Rough figures, taken from calculations and perturbed at random

We ran approximate HSE on a missing gallium atom adjacent to fluorine on the oxygen site in monoclinic Ga2O3 (remark: v_Ga can rearrange into a lower defect) and found that its binding energy (positive if they attract) (between neutral defects) is 3.76 eV.
We ran approximate HSE on zirconium on the hafnium site adjacent to carbon on the oxygen site in monoclinic HfO2 in P21/c, no. 14 and found that its binding energy (positive if they attract) (between neutral defects) is -0.31 eV.